Co alloyed with Zn (T = 400 K) by ML-r2SCAN meta-GGA -> free energy of grain boundary segregation -0.16 eV
Ir alloyed with Zr (T = 600 K) by ML-r2SCAN meta-GGA -> free energy of grain boundary segregation -0.77 eV
Tc in Ag at 800 K by ML-r2SCAN meta-GGA -> free energy of grain boundary segregation -0.03 eV
W alloyed with Mg (T = 700 K) by ML-r2SCAN meta-GGA -> free energy of grain boundary segregation -0.75 eV
Co alloyed with Ca (T = 900 K) by ML-r2SCAN meta-GGA -> free energy of grain boundary segregation -1.46 eV
Al alloyed with Ca (T = 450 K) by ML-r2SCAN meta-GGA -> free energy of grain boundary segregation -1.12 eV
Cu alloyed with Rh (T = 700 K) by ML-r2SCAN meta-GGA -> free energy of grain boundary segregation -0.13 eV
W alloyed with Tl (T = 600 K) by ML-r2SCAN meta-GGA -> free energy of grain boundary segregation -1.89 eV
Rh alloyed with N (T = 400 K) by ML-r2SCAN meta-GGA -> free energy of grain boundary segregation -0.96 eV
Au alloyed with Hg (T = 400 K) by ML-r2SCAN meta-GGA -> free energy of grain boundary segregation -0.28 eV
Co alloyed with S (T = 400 K) by ML-r2SCAN meta-GGA -> free energy of grain boundary segregation -1.11 eV
Bi in Ni at 400 K by ML-r2SCAN meta-GGA -> free energy of grain boundary segregation -1.16 eV